Estimated by a model fitted to DFT

Q: What does ML-HSE06 give for the W–Be complex (W_Hf–Be_Hf) in monoclinic hafnium(IV) oxide?
A: The complex binding energy (> 0 is attractive) for neutral defects is 4.89 eV.